formula & method & result \\
\hline
R-3m NaScO2(10-11) on P63mc BeO(10-10) & ML-r2SCAN+rVV10 with HSE06 band edges & valence-band edge of NaScO$_{2}$ above that of BeO 1.1 eV \\
Fm-3m PbSe(110) on P63/mmc MoTe2(0001) & ML-r2SCAN+rVV10 with HSE06 band edges & valence-band edge of PbSe above that of MoTe$_{2}$ 0.5 eV \\
film of CaF$_{2}$(110) (Fm$\bar{3}$m) on RuSb$_{2}$(010) (Pnnm), lattice match 2 & ML-r2SCAN+rVV10 with HSE06 band edges & valence-band edge of CaF$_{2}$ above that of RuSb$_{2}$ -4.4 eV \\
film of SrTiO$_{3}$(100) (Pm$\bar{3}$m) on AgGaS$_{2}$(101) (I$\bar{4}$2d) & ML-r2SCAN+rVV10 with HSE06 band edges & valence-band edge of SrTiO$_{3}$ above that of AgGaS$_{2}$ -1.7 eV \\